formula & space group & case & method & remark & result \\
\hline
Fd-3m Ge(110)/I4mm BaSrTi2O6(110) [perovskite (100)] interface & - & - & ML-r2SCAN+rVV10 with HSE06 band edges & - & valence offset (film less substrate) 3.0 eV \\
a-Hf0.61Zr0.22Lu0.1Si0.07O1.209N0.494 & - & - & ML-r2SCAN+rVV10 & a learned potential made the glass & formation energy -3.1 eV/atom \\
ML SnSe/RuO2(110) & - & - & ML-r2SCAN+rVV10 & - & unrelaxed work of separation 1.8 J/m² \\
amorphous 86.6SiO2–10.3SrO–3.1La2O3 (mol%) & - & - & ML-r2SCAN meta-GGA & a learned potential made the glass & formation energy -3.0 eV/atom \\
monoclinic C12H12O6P2 & P2_1/c & - & ML-r2SCAN+rVV10 & - & hole mass 5 m_e \\
cubic Li2O & Fm-3m & Li-site Co & ML-r2SCAN with HSE06 band edges & further charges may be stable & transition level above valence band (+1/0) 4.0 eV \\
MnZnIn2MoO7 & P-1 & - & ML-r2SCAN+U & without LO-TO splitting & highest zone-center phonon frequency 669 cm-1 \\
triclinic Nb6PtLa4CaO24(010) slab & P-1 & - & ML-RPBE & - & adsorption energy of N by RPBE 2.1 eV \\
monoclinic CuMgTaLaO6 & Pc & - & ML-r2SCAN+U & - & mean electron effective mass 11 m_e \\
orthorhombic MnSrO3(011) slab & Cmcm & - & ML-r2SCAN+U & - & surface energy 1.1 J/m2 \\
Gd3Si5/AlGaSb2(110) Schottky junction & - & - & ML-r2SCAN meta-GGA & - & interface energy 0.2 J/m² \\
orthorhombic Nd2BaO4 & Pmmn & - & ML-r2SCAN+rVV10 & - & shear modulus 40 GPa \\
amorphous In72Ni28 oxide & - & - & ML-r2SCAN+rVV10 & a learned potential made the glass & density 6.7 g/cm³ \\
I4_1md NbP(001)/Fd-3m ZnRh2O4(100) & - & - & ML-r2SCAN+rVV10 with HSE06 band edges & this method failed a lab check & electron barrier 1.6 eV \\
tetragonal TiMnN2 & P4/mmm & - & ML-r2SCAN, quasi-harmonic to first order & - & mean linear thermal expansion at 300 K by r2SCAN 10 10⁻⁶/K \\
orthorhombic Ag2SbS3 & Imm2 & neutral S vacancy, S-rich & ML-r2SCAN meta-GGA & - & formation energy 0.5 eV \\